Cu(111) in contact with NaTaO$_3$(010) was studied in ML-r2SCAN+rVV10 with HSE06 band edges, where its electron barrier equals 0.60 eV. Within ML-r2SCAN+rVV10 with HSE06 band edges, Al(001) in contact with Zr-terminated CaZrO$_3$(010) is found to have an electron barrier of 1.51 eV. Within ML-r2SCAN+rVV10 with HSE06 band edges, La(111) in contact with LaPO$_4$(001) is found to have an electron barrier of 2.03 eV. Within ML-r2SCAN+rVV10 with HSE06 band edges, Ti(0001) in contact with tetragonal zirconia-type ZrO$_2$(001) is found to have an electron barrier of 0.93 eV. Ir(111) in contact with YOF(0001) was studied in ML-r2SCAN+rVV10 with HSE06 band edges, where its electron barrier equals 4.00 eV. Rh(001) in contact with ZnTiO$_3$(0001) was studied in ML-r2SCAN+rVV10 with HSE06 band edges, where its electron barrier equals 2.08 eV. Within ML-r2SCAN+rVV10 with HSE06 band edges, Pd(111) in contact with rutile-type GeO$_2$(100) is found to have an electron barrier of 0.00 eV. RuAl(110) in contact with quartz-type SiO$_2$(0001) was studied in ML-r2SCAN+rVV10 with HSE06 band edges, where its electron barrier equals 2.49 eV. Cu$_3$Au(111) in contact with LiTaO$_3$(10$\bar{1}$0) was studied in ML-r2SCAN+rVV10 with HSE06 band edges, where its electron barrier equals 1.56 eV. Mg(0001) in contact with LiNbO$_3$(11$\bar{2}$0) was studied in ML-r2SCAN+rVV10 with HSE06 band edges, where its electron barrier equals 0.47 eV. Na(110) in contact with AlF$_3$(01$\bar{1}$2) was studied in ML-r2SCAN+rVV10 with HSE06 band edges, where its electron barrier equals 1.70 eV. Tl(0001) on MgTiO3(0001) (ilmenite structure) was studied in ML-r2SCAN+rVV10 with HSE06 band edges, where its electron barrier equals 1.63 eV. In(101) in contact with LaScO$_3$(010) was studied in ML-r2SCAN+rVV10 with HSE06 band edges, where its electron barrier equals 2.49 eV. Ir(001) in contact with YPO$_4$(100) was studied in ML-r2SCAN+rVV10 with HSE06 band edges, where its electron barrier equals 4.26 eV. Within ML-r2SCAN+rVV10 with HSE06 band edges, AgMg(110) on GeO2(100) (rutile structure) is found to have an electron barrier of -0.10 eV. Within ML-r2SCAN+rVV10 with HSE06 band edges, RuAl(110) in contact with YVO$_4$(100) is found to have an electron barrier of 0.41 eV. Within ML-r2SCAN+rVV10 with HSE06 band edges, Rh(001) in contact with TeO$_2$(101) is found to have an electron barrier of 2.00 eV. Mo(110) in contact with BiOCl(001) was studied in ML-r2SCAN+rVV10 with HSE06 band edges, where its electron barrier equals -0.10 eV. Within ML-r2SCAN+rVV10 with HSE06 band edges, Rh(001) on La2O3(0001) (A-type sesquioxide structure) is found to have an electron barrier of 2.49 eV. Within ML-r2SCAN+rVV10 with HSE06 band edges, Os(0001) in contact with Mg$_2$SiO$_4$(100) is found to have an electron barrier of 3.66 eV. Zr(0001) on WO3(010) (monoclinic tungsten trioxide structure) was studied in ML-r2SCAN+rVV10 with HSE06 band edges, where its electron barrier equals -0.03 eV. Within ML-r2SCAN+rVV10 with HSE06 band edges, W(110) in contact with ZnF$_2$(100) is found to have an electron barrier of 1.64 eV. Within ML-r2SCAN+rVV10 with HSE06 band edges, Co(0001) on BeAl2O4(100) (olivine structure) is found to have an electron barrier of 5.12 eV. Ag(111) on BeO(11−20) (wurtzite structure) was studied in ML-r2SCAN+rVV10 with HSE06 band edges, where its electron barrier equals 4.98 eV. Fe(110) in contact with NaF(001) was studied in ML-r2SCAN+rVV10 with HSE06 band edges, where its electron barrier equals 3.39 eV. Sb(0001) in contact with YAlO$_3$(100) was studied in ML-r2SCAN+rVV10 with HSE06 band edges, where its electron barrier equals 3.80 eV. Zn(0001) in contact with LiF(001) was studied in ML-r2SCAN+rVV10 with HSE06 band edges, where its electron barrier equals 5.94 eV. CoAl(110) on WO3(−101) (monoclinic tungsten trioxide structure) was studied in ML-r2SCAN+rVV10 with HSE06 band edges, where its electron barrier equals -0.07 eV. Within ML-r2SCAN+rVV10 with HSE06 band edges, Sn(100) in contact with Na$_2$O(110) is found to have an electron barrier of 0.52 eV. Sr(111) on TiO2-ended BaTiO3(001) (cubic perovskite structure) was studied in ML-r2SCAN+rVV10 with HSE06 band edges, where its electron barrier equals -0.21 eV. Within ML-r2SCAN+rVV10 with HSE06 band edges, CuAu(101) in contact with KBr(001) is found to have an electron barrier of 2.63 eV.